Ni9Sb2As (space group P4/mmm) by ML-r²SCAN -> interband imaginary permittivity ε″ at 1.25 eV 39